Estimated by a model fitted to DFT

germanium (Ge), germanium-vacancy-assisted migration of germanium-site rhenium, -2 charge state / ML-estimated DFT-r2SCAN / migration barrier: 1.53 eV
β-silicon nitride, lanthanum-germanium pair (La_Si–Ge_Si) / estimated DFT-HSE06 (remark: shallow levels aren't counted) / charge-state transition level (0/−) referenced to the VBM: 1.34 eV
diamond cubic Si (space group Fd-3m), O on Si's site next to interstitial Na / ML-predicted DFT-HSE06 / binding energy E_b (O_Si^{-} + Na_i^{+} + e⁻ → (O_Si–Na_i)^{-}, positive = bound): 1.44 eV
α-quartz germanium dioxide (space group #152), tellurium-sulfur pair (Te_O–S_O) / ML-predicted DFT-HSE06 (remark: shallow levels aren't counted) / charge-state transition level (+/0) referenced to the VBM: 2.18 eV
sinoite (disilicon dinitride oxide), sodium-aluminum pair (Na_Si–Al_Si) / surrogate DFT-HSE06 / binding energy E_b (E_F at the CBM, positive = bound): -1.88 eV
Al2O3 (space group C2/m), Ge migration by the interstitial mechanism, θ-phase, charge +2 / estimated DFT-HSE06 / migration barrier: 0.87 eV
rhombohedral lanthanum aluminate, zinc-boron pair (Zn_Al–B_Al) / ML-DFT-HSE06 / binding energy E_b (B_Al^{2+} + Zn_Al^{+} → (B_Al–Zn_Al)^{3+}, positive = bound): 0.28 eV
aluminum nitride (AlN), carbon-vacancy pair (C_i–V_Al) / ML-predicted DFT-HSE06 / binding energy E_b (V_Al^{3-} + C_i^{0} → (V_Al–C_i)^{3-}, positive = bound): 2.11 eV
4H-silicon carbide (space group #186), selenium-aluminum pair (Se_C–Al_Si) / ML-estimated DFT-HSE06 / binding energy E_b (neutral defects, positive = bound): 3.33 eV
zircon-type hafnium silicate, manganese hopping between interstitial positions, +2 charge state / estimated DFT-HSE06 / migration barrier: 0.39 eV
zinc-blende GaP (space group F-43m), C on Ga's site next to Ta on Ga's site / estimated DFT-HSE06 (remark: shallow levels aren't counted) / charge-state transition level (2+/+) referenced to the VBM: 0.83 eV
LiTaO3 (space group R3c), Sn migration by the interstitial mechanism, rhombohedral, charge 0 / ML-DFT-r2SCAN / migration barrier: 0.93 eV
monoclinic gallium oxide, strontium-manganese pair (Sr_Ga–Mn_Ga) / surrogate DFT-HSE06 / binding energy E_b (E_F at the CBM, positive = bound): -0.44 eV
zinc selenide (ZnSe), iron hopping between interstitial positions, neutral / ML-predicted DFT-r2SCAN / migration barrier: 0.52 eV
baddeleyite (zirconia), nickel-cadmium pair (Ni_i–Cd_Zr) / estimated DFT-HSE06 / binding energy E_b (Fermi level at the host's own trapped hole's level, positive = bound): 0.34 eV
α-quartz SiO2 (space group P3221), P on Si's site next to interstitial C / ML-DFT-HSE06 (remark: shallow levels aren't counted) / charge-state transition level (3+/2+) referenced to the VBM: 1 eV
tetragonal strontium titanate, oxygen-vacancy-assisted migration of oxygen-site arsenic, -1 charge state / surrogate DFT-r2SCAN / migration barrier: 2.25 eV
rutile tin dioxide (space group #136), strontium-arsenic pair (Sr_Sn–As_Sn) / ML-DFT-HSE06 / binding energy E_b (As_Sn^{+} + Sr_Sn^{2-} → (As_Sn–Sr_Sn)^{-}, positive = bound): 1.34 eV
baddeleyite-type hafnium oxide, iron-beryllium pair (Fe_Hf–Be_Hf) / ML-estimated DFT-HSE06 (remark: shallow levels aren't counted) / charge-state transition level (−/2−) referenced to the VBM: 1.74 eV
tetragonal tin monoxide, manganese hopping between interstitial positions, +1 charge state / ML-estimated DFT-r2SCAN / migration barrier: 0.72 eV
ordered Hf0.5Zr0.5O2 (space group #7), sulfur-aluminum pair (S_O–Al_Zr), alloy with ordered site occupancy / surrogate DFT-HSE06 / binding energy E_b (Al_Zr^{-} + S_O^{6+} → (Al_Zr–S_O)^{5+}, positive = bound): 3.45 eV
anatase titanium dioxide, magnesium-calcium pair (Mg_Ti–Ca_Ti) / estimated DFT-HSE06 / binding energy E_b (Ca_Ti^{0} + Mg_Ti^{+} → (Ca_Ti–Mg_Ti)^{+}, positive = bound): 0.76 eV
magnesium oxide (MgO), lithium-potassium pair (Li_Mg–K_Mg) / surrogate DFT-HSE06 / binding energy E_b (neutral defects, positive = bound): 1.43 eV
zinc-blende Si0.5Ge0.5, carbon-aluminum pair (C_Si–Al_Ge), alloy with ordered site occupancy / surrogate DFT-HSE06 / binding energy E_b (Al_Ge^{-} + C_Si^{0} → (Al_Ge–C_Si)^{-}, positive = bound): 0.38 eV
cuprite (cuprous oxide), iron-iron pair (Fe_i–Fe_Cu) / estimated DFT-HSE06 / binding energy E_b (Fe_Cu^{+} + Fe_i^{+} → (Fe_Cu–Fe_i)^{2+}, positive = bound): -0.16 eV
boron nitride (BN) (space group #216), nickel-magnesium pair (Ni_B–Mg_B) / estimated DFT-HSE06 / binding energy E_b (E_F at the VBM, positive = bound): 1.04 eV
wurtzite beryllium oxide (space group #186), hydrogen-iron pair (H_i–Fe_Be) / estimated DFT-HSE06 / binding energy E_b (Fe_Be^{+} + H_i^{+} → (Fe_Be–H_i)^{2+}, positive = bound): -0.84 eV
bixbyite indium oxide (space group #206), silicon-molybdenum pair (Si_In–Mo_In) / ML-estimated DFT-HSE06 / binding energy E_b (Mo_In^{2+} + Si_In^{+} → (Mo_In–Si_In)^{3+}, positive = bound): -0.1 eV
gallium nitride (GaN), arsenic-arsenic pair (As_N–As_Ga) / ML-estimated DFT-HSE06 / binding energy E_b (E_F at the CBM, positive = bound): 0.79 eV
hexagonal La2O3 (space group P-3m1), interstitial Cr next to interstitial O / ML-DFT-HSE06 (remark: shallow levels aren't counted) / charge-state transition level (−/2−) under the CBM: 1.31 eV
Y3Al5O12 (space group Ia-3d), Mo migration by the interstitial mechanism, garnet, charge +2 / ML-predicted DFT-HSE06 / migration barrier: 1.19 eV
zinc telluride (ZnTe), aluminum hopping between interstitial positions, +3 charge state / ML-predicted DFT-r2SCAN / migration barrier: 1.11 eV